Properties predicted by machine learning for possibly hypothetical materials:

ML-r²SCAN gives Ag1 Gd1 Sn1 [P63mc, hexagonal] a ρλ figure of merit along the worst transport axis of 189 ×10⁻¹⁶ Ω m².
ML-r²SCAN gives Al1 Ca3 Ge2 [Pnma, orthorhombic] a phonon free energy at 200 K of 6.5 meV/atom.
ML-DD-r2SCANH with spin-orbit coupling gives Ba2 Se4 Zr1 [Pbam, orthorhombic] a bandgap difference (lowest direct − fundamental, DD-r2SCANH) of 0.025 eV.
ML-r²SCAN gives Au5 Cu2 Ni2 [C2/m, monoclinic] a volume-normalised absorption cross-section of a small spherical particle in water over 400–700 nm of 19.9 μm²/μm³.